Machine-learning estimates, not calculations

Within ML-hybrid DFT (HSE06), a defect pair of a Co interstitial and a Ta atom occupying a Ti lattice site (Co<sub>i</sub>–Ta<sub>Ti</sub>) in rutile TiO<sub>2</sub> (P4<sub>2</sub>/mnm) is found to have a binding energy (positive if they attract) (Ta_Ti(+1) + Co_i(+2) → Ta_Ti–Co_i(+3)) of -0.09 eV.
Within ML-estimated hybrid DFT (HSE06), Nb on Zr's site next to interstitial N in monoclinic ZrO2 (P21/c) is found to have a binding energy (positive if they attract) (Nb_Zr(+1) + N_i(+2) → Nb_Zr–N_i(+3)) of -0.24 eV.
A defect pair of a C atom occupying an As lattice site and a B atom occupying an In lattice site (C<sub>As</sub>–B<sub>In</sub>) in CuAu-type GaInAs<sub>2</sub> (ordered arrangement of the alloy atoms) was studied in ML-hybrid DFT (HSE06), where its binding energy (positive if they attract) (between neutral defects) equals -0.46 eV.
A defect pair of an In atom occupying an Al lattice site and a Fe atom occupying an Al lattice site (In<sub>Al</sub>–Fe<sub>Al</sub>) in theta-Al<sub>2</sub>O<sub>3</sub> was studied in ML-predicted hybrid DFT (HSE06), where its binding energy (positive if they attract) (Fe_Al(0) + In_Al(0) → Fe_Al–In_Al(0)) equals 0.02 eV.
A defect pair of P on the Ga site and a Hf atom occupying a Ga lattice site (P<sub>Ga</sub>–Hf<sub>Ga</sub>) in zinc-blende GaP was studied in estimated hybrid DFT (HSE06), where its binding energy (positive if they attract) (Hf_Ga(+1) + P_Ga(0) → Hf_Ga–P_Ga(+1)) equals 0.37 eV.
Within ML-hybrid DFT (HSE06), a defect pair of a Cu interstitial and a Re atom occupying a Mo lattice site (Cu<sub>i</sub>–Re<sub>Mo</sub>) in molybdenite (MoS<sub>2</sub>) (P6<sub>3</sub>/mmc) is found to have a binding energy (positive if they attract) (Re_Mo(0) + Cu_i(+1) → Re_Mo–Cu_i(+1)) of 0.1 eV.
Within surrogate hybrid DFT (HSE06), a defect pair of a Sn atom occupying a Si lattice site and a B atom occupying a Ge lattice site (Sn<sub>Si</sub>–B<sub>Ge</sub>) in zinc-blende SiGe (ordered arrangement of the alloy atoms) is found to have a binding energy (positive if they attract) (B_Ge(-1) + Sn_Si(0) → B_Ge–Sn_Si(-1)) of 0.2 eV.
A defect pair of a Ni interstitial and a Fe interstitial (Ni<sub>i</sub>–Fe<sub>i</sub>) in diamond cubic Si was studied in estimated hybrid DFT (HSE06), where its binding energy (positive if they attract) (Fermi level at the valence band's top) equals 0.18 eV.
A defect pair of a Fe interstitial and an As atom occupying a B lattice site (Fe<sub>i</sub>–As<sub>B</sub>) in h-BN (P6<sub>3</sub>/mmc) was studied in surrogate hybrid DFT (HSE06), where its binding energy (positive if they attract) (Fermi level at mid-gap) equals 0.92 eV.
Within surrogate hybrid DFT (HSE06), a defect pair of a Mn interstitial and a F atom occupying an O lattice site (Mn<sub>i</sub>–F<sub>O</sub>) in ZrHfO<sub>4</sub> (Pc) (ordered arrangement of the alloy atoms) is found to have a binding energy (positive if they attract) (F_O(-1) + Mn_i(-3) → F_O–Mn_i(-4)) of 0.69 eV.
Within ML-predicted hybrid DFT (HSE06), a defect pair of a Li interstitial and a Sb atom occupying an Al lattice site (Li<sub>i</sub>–Sb<sub>Al</sub>) in rhombohedral AlLaO<sub>3</sub> (R-3c) is found to have a binding energy (positive if they attract) (Sb_Al(+2) + Li_i(+1) → Sb_Al–Li_i(+3)) of -0.19 eV.
Ge on C's site next to interstitial O in C (Fd-3m) was studied in surrogate hybrid DFT (HSE06), where its binding energy (positive if they attract) (Ge_C(0) + O_i(0) + h⁺ → Ge_C–O_i(+1)) equals 0.27 eV.